Estimated by a model fitted to DFT

α-quartz SiO2 [P3221], complex of Hf replacing a Si atom and an I_O substitution
functional: estimated HSE06
remark: shallow levels aren't counted
CBM-referenced depth of ε(+2/+1): 6.82 eV

4H-SiC, Al_Si-K_Si complex
functional: estimated HSE06
remark: shallow levels aren't counted
CBM-referenced depth of ε(0/-1): 2.01 eV